Surrogate-model predictions

{"compound": "Pd(111) with a RuAl(100) overlayer", "method": "ML-predicted r2SCAN+rVV10", "work of separation W_sep [J m-2]": 4.52}
{"compound": "HgI2(001) with a PdCoO2(0001) overlayer", "method": "ML-predicted r2SCAN+rVV10", "remark": "this method failed a lab check: work of separation", "work of separation W_sep [J m-2]": 1.85}
{"compound": "Pt(001) deposited on ε-TaN-structured TaN(11−20)", "method": "ML-predicted r2SCAN+rVV10", "remark": "this method has passed no lab check, and failed one on pairs that react", "work of separation W_sep [J m-2]": 2.48}
{"compound": "Cs2S3(010) with a c-BN(100) overlayer", "method": "ML-predicted r2SCAN+rVV10", "work of separation W_sep [J m-2]": 0.86}
{"compound": "Zr2Ni(110) with a MgAu(110) overlayer", "method": "ML-predicted r2SCAN+rVV10", "work of separation W_sep [J m-2]": 2.64}
{"compound": "cubic GeTe(111) with a SrIn2P2(0001) overlayer", "method": "ML-predicted r2SCAN+rVV10", "work of separation W_sep [J m-2]": 1.05}
{"compound": "hexagonal BN(0001) with a TiTc(111) overlayer", "method": "ML-predicted r2SCAN+rVV10", "remark": "this method failed a lab check: work of separation", "work of separation W_sep [J m-2]": 0.85}
{"compound": "BaAgSb(0001) with a Ba3As2O8(0001) overlayer", "method": "ML-predicted r2SCAN+rVV10", "work of separation W_sep [J m-2]": 0.71}
{"compound": "IrF3(01-12) with an AlInN2(010) [wurtzite (10-10)] overlayer", "method": "ML-predicted r2SCAN+rVV10", "work of separation W_sep [J m-2]": 1.7}
{"compound": "MnGa(001) with a Nb2Se(001) overlayer", "method": "ML-predicted r2SCAN+rVV10", "work of separation W_sep [J m-2]": 2.2}
{"compound": "P63/mmc Tm(0001) on F-43m YPtSb(110)", "method": "ML-predicted r2SCAN+rVV10", "remark": "this method failed a lab check: work of separation", "work of separation W_sep [J m-2]": 2.57}
{"compound": "Nb3Pt(110) with an YPt3(110) overlayer", "method": "ML-predicted r2SCAN+rVV10", "work of separation W_sep [J m-2]": 5.2}